Estimated by a model fitted to DFT

Calculations on Lu on Si's site next to interstitial Na in alpha-quartz SiO2 (P3221) with ML-HSE06 (remark: shallow levels aren't counted) yield a +1/0 thermodynamic level below the CBM of 6.65 eV.
With ML-HSE06, we obtain for the W_Hf substitutional defect with substitutional Fe on the Hf site as its nearest neighbour in polar orthorhombic HfO2 (Pca21) (remark: shallow levels aren't counted) an energy of the -2/-3 transition below the conduction band bottom of 1.01 eV.
With surrogate HSE06, we obtain for a complex of W at a site normally held by Ga and the Ca-on-Ga substitution at nearest-neighbour separation in β-Ga2O3 (remark: shallow levels aren't counted) a CBM-referenced depth of ε(+1/0) of 1.39 eV.
Calculations on the Al_C-Mg_Si pair in 4H-SiC (P63mc) with ML-predicted HSE06 (remark: shallow levels aren't counted) yield a transition level below conduction band (+1/0) of 2.25 eV.
With estimated HSE06, we obtain for interstitial Cl next to interstitial F in diamond cubic Si (Fd-3m) (remark: shallow levels aren't counted) a distance of the +2/0 level below the conduction band of 0.92 eV.
With ML-estimated HSE06, we obtain for a vacancy on the O site next to a V_Zr vacancy in monoclinic ZrO2 (remark: shallow levels aren't counted) a charge transition level (+2/+1) below the conduction band minimum of 4.04 eV.
Calculations on a missing Mg atom beside Zn substituting for Mg in rock-salt MgO with estimated HSE06 (remark: shallow levels aren't counted) yield a charge transition level (0/-1) below the conduction band minimum of 5.33 eV.